Estimates, from a fitted model

# ML-estimated fundamental band gap [eV]; ML-estimated volume per atom [Å³ per atom]; ML-estimated compression modulus [GPa]; ML-estimated zero-frequency dielectric constant; ML-estimated Debye temperature [K]
Cu0.85Na0.15GaTe2, 1.1 27.2 42.3 12.8 206
Cs2BaSn3Se8, 2.0 34.4 16.5 10.9 144
CaGa2GeS6, 3.2 22.0 43.4 12.1 292
Fe4Mn3O12Sm, 1.3 10.36 189 25.6 551
Sb0.89As2.11S2, 1.3 23.4 30.4 90 223
K2Cd0.08Fe0.92Ge3Se8, 1.8 28.1 21.5 9.7 176
Gd4Na2S9Tl4, 2.3 25.3 41.2 24.0 205
monoclinic CrFeO6Pr2 (P2_1/c), 1.8 11.79 175 23.9 483
Ca3In2(VO4)4, 2.8 13.28 90 11.1 422
Lu0.5Fe0.5VO4, 2.0 13.00 107 13.5 411
Cs3VSe4, 1.9 38.6 15.3 7.6 121
Cs2O7P2Rh2, 2.2 18.11 27.1 6.0 227
cubic Cs2AgBi0.16Sb0.84Br6 (Fm-3m), 2.1 35.7 23.1 13.3 139
Sn0.95Rb0.0012In0.0388Ga0.04Te, 0.30 31.8 36.0 115 190
BaBrErO2, 5.1 20.7 68 15.6 262
LaCu0.85Mg0.15TeO, 2.2 20.4 71 18.0 253
BaC2(SeN)2, 4.3 23.2 17.0 7.2 173
B12In, 1.6 8.09 192 15.9 913
Fe1.8Ga0.2O3, 2.3 10.26 207 20.2 571
BiOCl0.27Br0.73 (P4/nmm), 2.8 20.2 46.3 44.9 177
ordered Sr0.2Ca0.8O, 6.3 14.50 108 13.0 568
NaNiCO3F, 4.5 10.95 71 7.2 473
Na3Se4, 1.5 25.5 21.0 10.6 205
Co0.1Mn1.9NaO4, 1.3 11.29 99 11.0 435
Mg3SnTe4, 1.3 28.8 37.0 33.4 220
Rb0.25Cs0.75Te, 1.5 45.6 14.7 7.9 128
Se9Sr3Zr2, 1.3 25.9 49.6 25.2 222
Mg5Sb4Sr, 1.0 28.4 37.9 18.1 266
As8Cd3Sb2Se20Tl4, 1.3 26.7 26.2 37.4 161
Mn0.32Zn0.68Co2O4, 1.5 9.73 212 10.9 517
GdI4NaO12, 4.3 15.41 40.6 10.4 244
Al0.85Ga0.15As0.73Sb0.27, 1.7 24.2 70 11.4 347